Rough figures, taken from calculations and perturbed at random

compound	case	theory	remark	result
hafnon, HfSiO4	Al on Si's site next to N on O's site	approximate HSE06	Al_Si–N_O(+4) has rearranged away from the named sites; N_O(+5) may not be converged; the host may rearrange around N_O(+5)	energy released by the reaction Al_Si(-1) + N_O(+5) → Al_Si–N_O(+4) 4.54 eV
beta-Ga2O3	N on O's site next to Zr on Ga's site	approximate HSE06	-	binding energy (positive if they attract) (N_O(+1) + Zr_Ga(+1) → N_O–Zr_Ga(+2)) -0.6 eV
bixbyite In2O3	first-neighbour pair formed by a vacant O site and Hf occupying one In site	approximate HSE06	-	binding energy for E_F pinned at the conduction band's bottom -0.88 eV
4H-SiC	vacancy left by a missing Si atom paired with a vacant Si site at nearest-neighbour distance	approximate HSE06	v_Si–v_Si(-3) can rearrange into a lower defect; the host may rearrange around v_Si–v_Si(-3); v_Si can rearrange into a lower defect	binding energy of the -3 complex -0.6 eV